Machine-learning estimates, not calculations

N-site Ga next to Al-site Lu in AlN (aluminum nitride) was studied in ML-estimated HSE (remark: shallow levels aren't counted), where its (-1/-2) double acceptor level above the valence band equals 4.52 eV.